Rough figures, taken from calculations and perturbed at random.

Estimated segregation energy at the most favorable site for the Ir(S) alloy at 650 K (approximate r2SCAN meta-GGA): about -1.95 eV.
Q: What is the approximate r2SCAN meta-GGA segregation energy at the most favorable site for the Pd(In) alloy at 550 K? A: -0.02 eV.
The approximate r2SCAN meta-GGA value of the segregation energy at the most favorable site for the Ir(Ni) alloy at 850 K is -0.10 eV.
With the approximate r2SCAN meta-GGA functional, the segregation energy at the most favorable site for Pd-doped hcp-Co at 800 K works out to -0.14 eV.
